Estimates for ideal, clean interfaces

crystal & functional & remark & work of separation [J m⁻²] \\
\hline
TaB2 (10-11) (P6/mmm)/CuGaO2 (01-12) (R-3m) interface & ML-r2SCAN+rVV10 & this method failed a lab check: work of separation & 1.18 \\
P-31m Ta2N(0001) on Pm-3m TiRe(111) & ML-r2SCAN+rVV10 & - & 5.63 \\
Ni2In3 (10-10) (P-3m1)/BN (111)B (F-43m) interface & ML-r2SCAN+rVV10 & this method failed a lab check: work of separation & 3.07 \\
P63/mmc Co(0001) on P-4m2 InGaSb2(112) [zincblende (110)] & ML-r2SCAN+rVV10 & this method failed a lab check: work of separation & 1.86 \\